ordered Cs0.5K1.5Zn2O3 [P-1, #2] / ML-r2SCAN / electron effective mass along [001] 0.35 m0
Fr3TeF8 [I-42m, #121] / ML-r2SCAN / electron effective mass along [001] 8.4 m0
NaYC2O6 [Pmc2_1, #26] / ML-r2SCAN / electron effective mass along [001] 2.53 m0
CdSr2Ra2BaS6 [P-1, #2] / ML-r2SCAN+rVV10 / electron effective mass along [001] 0.48 m0
PtSrF6 [R-3, #148] / ML-r2SCAN / electron effective mass along [001] 4.0 m0
C5H6Br2V2O2 [Pnma, #62] / ML-r2SCAN+rVV10 / electron effective mass along [001] 10.6 m0
Cs2AsOF5 [I4_1/amd, #141] / ML-r2SCAN / electron effective mass along [001] 0.74 m0
SnGaF4 [Pmn2_1, #31] / ML-r2SCAN+U / electron effective mass along [001] 0.96 m0
Fr2SiN2 [Immm, #71] / ML-r2SCAN+rVV10 / electron effective mass along [001] 0.30 m0
CoNbMoO6 [Pbca] / ML-r2SCAN+U / electron effective mass along [001] 5.3 m0
Tl2Dy2Rb2Te5 [P4/nmm, #129] / ML-r2SCAN+rVV10 / electron effective mass along [001] 3.4 m0
ScLiCsF5 [C2/c, #15] / ML-r2SCAN / electron effective mass along [001] 4.0 m0